* Pt3Pd4AgAl8Ba4 [P-43m]: ML-DFT (r2SCAN) plasma frequency 3.64 eV